Machine-learning estimates for possibly hypothetical materials (not first-principles results)

monoclinic HgSbSeTe (Cm) by ML-r2SCAN+rVV10 => daylight through a 10 nm film 17 %
Pd5As3 (C2) by ML-r²SCAN => daylight through a 10 nm film 25 %
tetragonal AlCu<sub>5</sub>P (P4/mmm) by ML-r²SCAN => daylight through a 10 nm film 35 %
Sr2Pd6In (C2/m) by ML-r²SCAN => daylight through a 10 nm film 29 %
hexagonal AlBaIr<sub>6</sub> (P-6m2) by ML-r²SCAN => daylight through a 10 nm film 18 %
Zr4NbGa2Tc4C7 (P63/mmc) by ML-r²SCAN => daylight through a 10 nm film 21 %
tetragonal AuHf<sub>5</sub>Rh<sub>4</sub> (P4/mmm) by ML-r²SCAN => daylight through a 10 nm film 50 %
Rh2ZnB2 (I4/mmm) by ML-r²SCAN => daylight through a 10 nm film 28 %
hexagonal FeSn<sub>2</sub>Zr<sub>6</sub> (P-62m) by ML-r²SCAN => daylight through a 10 nm film 26 %
hexagonal Ag<sub>6</sub>Ca<sub>2</sub>Y (P6/mmm) by ML-r²SCAN => daylight through a 10 nm film 42 %
hexagonal Ga<sub>3</sub>MnRh<sub>2</sub>Sc<sub>3</sub> (P-62m) by ML-r²SCAN => daylight through a 10 nm film 26 %
orthorhombic CuGaPdZn<sub>2</sub> (Imm2) by ML-r²SCAN => daylight through a 10 nm film 26 %
monoclinic Al<sub>4</sub>PdY<sub>2</sub>Zn<sub>3</sub> (P2<sub>1</sub>/m) by ML-r²SCAN => daylight through a 10 nm film 23 %
tetragonal ordered YPd<sub>2</sub>In<sub>0.5</sub>Ga<sub>1.5</sub> (P-4m2) by ML-r²SCAN => daylight through a 10 nm film 43 %
hexagonal Cu<sub>3</sub>LaMo<sub>2</sub> (P6/mmm) by ML-r²SCAN => daylight through a 10 nm film 18 %
monoclinic As<sub>3</sub>B<sub>2</sub>Ca<sub>5</sub>Rh<sub>10</sub> (Cm) by ML-r²SCAN => daylight through a 10 nm film 28 %